Machine-learning estimates, not calculations

* P-6m2 WC(10-11) on Pnma SnS(100): estimated r2SCAN+rVV10 (remark: this method failed a lab check: work of separation) work of separation 2.27 J/m²
* Ca(001) on Ti2N(110) (anti-rutile structure): estimated r2SCAN+rVV10 (remark: this method has passed no lab check, and failed one on pairs that react) work of separation 1.83 J/m²
* YGa₂(0001)/ZrW₂(111) junction: estimated r2SCAN+rVV10 work of separation 4.04 J/m²
* Fm-3m CaF2(111) on Cmc21 Al4CO4(110): estimated r2SCAN+rVV10 work of separation 1.32 J/m²
* Cs₂SnCl₆(110)/RbDyO₂(10-14) junction: estimated r2SCAN+rVV10 work of separation 0.28 J/m²
* LaCu₂(0001)/HfW₂(100) junction: estimated r2SCAN+rVV10 work of separation 3.97 J/m²
* RbGeI₃(100)/PtGeSe(010) junction: estimated r2SCAN+rVV10 work of separation 0.5 J/m²
* Cd(0001)/BeO(10-10) junction: estimated r2SCAN+rVV10 (remark: this method failed a lab check: work of separation) work of separation 0.49 J/m²
* P63/mmc Ti2GaN(10-10) on Fm-3m BaS(100): estimated r2SCAN+rVV10 (remark: this method failed a lab check: work of separation) work of separation 0.77 J/m²
* interface between Ir(111) and N-terminated Ta₂N(−12−11): estimated r2SCAN+rVV10 (remark: this method has passed no lab check, and failed one on pairs that react) work of separation 4.37 J/m²
* interface between Au(001) and NiSi₂(110): estimated r2SCAN+rVV10 (remark: this method has passed no lab check, and failed one on pairs that react) work of separation 2.46 J/m²
* P42/mnm CrO2(101) on P21/c Pd7Se2(10-1): estimated r2SCAN+rVV10 work of separation 1.4 J/m²
* B₁₃C₂(01-15)/ScSb(100) junction: estimated r2SCAN+rVV10 work of separation 2.03 J/m²
* YGa₂(10-11)/RbYS₂(0001) junction: estimated r2SCAN+rVV10 (remark: this method failed a lab check: work of separation) work of separation 0.26 J/m²
* I4/mcm Co2B(101) on I41/amd YSi2(001): estimated r2SCAN+rVV10 work of separation 4.27 J/m²
* interface between La(001) and Y₂SiO₅(001): estimated r2SCAN+rVV10 (remark: this method failed a lab check: a work of adhesion's change between two substrates) work of separation 1.38 J/m²